ML-r2SCAN+rVV10 with HSE06 band edges predicts that Fm-3m Au(111) on P-31m SrSb2O6(10-11) (remark: this method failed a lab check) has an electron barrier of 1.70 eV. ML-r2SCAN+rVV10 with HSE06 band edges gives CsH(100) [Fm-3m] contacted by Bi(0001) [R-3m] (remark: this method failed a lab check) an electron barrier of 2.30 eV. ML-r2SCAN+rVV10 with HSE06 band edges predicts that Pm-3m ErMg(110) on R-3m Ge4As2Te7(0001) (remark: this method failed a lab check; 4f levels left out) has an electron barrier of 0.01 eV. ML-r2SCAN+rVV10 with HSE06 band edges predicts that GeS(100) [Pnma] contacted by Al(110) [Fm-3m] (remark: this method failed a lab check) has an electron barrier of 0.73 eV. ML-r2SCAN+rVV10 with HSE06 band edges gives BP(110) [F-43m] contacted by Pd(111) [Fm-3m] (remark: this method failed a lab check) an electron barrier of 1.30 eV. ML-r2SCAN+rVV10 with HSE06 band edges gives CoSb3(110) [Im-3] contacted by Sr(10-10) [P63/mmc] (remark: this method failed a lab check) an electron barrier of 0.64 eV. ML-r2SCAN+rVV10 with HSE06 band edges predicts that CsHgF3(100) [Pm-3m] contacted by Sn(100) [I41/amd] (remark: this method failed a lab check) has an electron barrier of 0.05 eV. ML-r2SCAN+rVV10 with HSE06 band edges gives Fm-3m NbN(100) on P212121 BaGeO3(001) (remark: this method failed a lab check) an electron barrier of 0.22 eV.